Estimated by a model fitted to DFT

rhombohedral Th3N4(0001) covered by orthorhombic RuSb2(010); surrogate r2SCAN+rVV10; work per unit area to separate the interface into two free surfaces 1.15 J/m2
monoclinic PbTi3O7(100) covered by cubic Nb(110); surrogate r2SCAN+rVV10 (remark: this method failed a lab check: work of separation); work per unit area to separate the interface into two free surfaces 1.99 J/m2
orthorhombic PdP2O6(010) covered by orthorhombic LaAsTe(101); surrogate r2SCAN+rVV10; work per unit area to separate the interface into two free surfaces 1 J/m2
cubic Rb2SnCl6(110) covered by rhombohedral KDyS2(0001); surrogate r2SCAN+rVV10; work per unit area to separate the interface into two free surfaces 0.27 J/m2
tetragonal In(101) covered by orthorhombic V3B4(001); surrogate r2SCAN+rVV10; work per unit area to separate the interface into two free surfaces 3.27 J/m2
orthorhombic OsP2(010) covered by orthorhombic ScAlO3(110); surrogate r2SCAN+rVV10; work per unit area to separate the interface into two free surfaces 1.33 J/m2
BaF2(110)–Al(001) interface; surrogate r2SCAN+rVV10 (remark: this method failed a lab check: a work of adhesion's change between two substrates); reversible work per unit area to separate the interface into two free surfaces 0.45 J/m2
Cmcm HfSi2(010) on I-42d ZnSiAs2(100); surrogate r2SCAN+rVV10 (remark: this method failed a lab check: work of separation); work per unit area to separate the interface into two free surfaces 1.75 J/m2
I4/mmm ZrAl3(001) on R3m KBrO3(11-20); surrogate r2SCAN+rVV10 (remark: this method failed a lab check: work of separation); work per unit area to separate the interface into two free surfaces 5.92 J/m2
Fm-3m ThP(100) on Pm-3m LaPd3(100); surrogate r2SCAN+rVV10; work per unit area to separate the interface into two free surfaces 2.99 J/m2
hexagonal AlN(10-10) covered by hexagonal NiAs(10-11); surrogate r2SCAN+rVV10 (remark: this method failed a lab check: work of separation); work per unit area to separate the interface into two free surfaces 1.85 J/m2
orthorhombic Sr2Sn(001) covered by rhombohedral Ni3C(01-12); surrogate r2SCAN+rVV10 (remark: this method failed a lab check: work of separation); work per unit area to separate the interface into two free surfaces 2.34 J/m2
cubic HfO2(110) covered by orthorhombic NiGe(101); surrogate r2SCAN+rVV10 (remark: this method failed a lab check: work of separation); work per unit area to separate the interface into two free surfaces 1.32 J/m2
rhombohedral LiRhO2(0001) covered by monoclinic Ni3Sn4(100); surrogate r2SCAN+rVV10 (remark: this method failed a lab check: work of separation); work per unit area to separate the interface into two free surfaces 1.47 J/m2
tetragonal CaGeN2(001) covered by cubic YH2(110); surrogate r2SCAN+rVV10 (remark: this method failed a lab check: work of separation); work per unit area to separate the interface into two free surfaces 2.01 J/m2
orthorhombic YScO3(100) covered by orthorhombic ZrGe2(010); surrogate r2SCAN+rVV10 (remark: this method failed a lab check: work of separation); work per unit area to separate the interface into two free surfaces 1.39 J/m2